# Values estimated by a neural network for materials that may not exist

| Formula | Space group | Method | Estimated band gap [eV] |
|---|---|---|---|
| Ag2Ga10Sn | Fmmm | ML-HSE06 | 0.00 |
| BaCa<sub>2</sub>MgRhF<sub>11</sub> | P-1 | ML-HSE06 | 4.55 |
| Cd3Se2S | Cmc21 | ML-HSE06 | 1.78 |
| PbMg<sub>38</sub>O<sub>39</sub> | I4/m | ML-HSEsol | 4.19 |
| RbNiThS<sub>3</sub> | Cmcm | ML-HSE06 | 2.03 |
| BaSr2TiO5 | Immm | ML-HSE06 | 4.04 |
| Nb<sub>2</sub>CrMoS<sub>5</sub>O<sub>5</sub> | P-4m2 | ML-HSE06 | 0.09 |
| Ti2CoIrAs2 | P1 | ML-HSE06 | 1.64 |
| Fr<sub>2</sub>NbTe<sub>3</sub>O<sub>12</sub> | R-3m | ML-HSE06 | 0.00 |
| Ni<sub>8</sub>Mg<sub>3</sub>Ga<sub>4</sub>TaF<sub>28</sub> | P1 | ML-HSE06 | 1.66 |
| ScIn<sub>2</sub>Se<sub>4</sub> | P-42m | ML-HSE06 | 0.00 |
| Pd<sub>2</sub>Te | C2/m | ML-HSE06 | 0.00 |
| Sr<sub>7</sub>MgTi<sub>16</sub>O<sub>40</sub> | P1 | ML-HSE06 | 4.63 |
| Ra2NiCrO6 | P-3m1 | ML-HSE06 | 1.99 |
| CsH2Br2Cl | R3m | ML-HSE06 | 5.69 |
| ordered Y<sub>2</sub>Mg<sub>0.5</sub>Zn<sub>0.5</sub>SnO<sub>6</sub> | Cc | ML-HSE06 | 4.74 |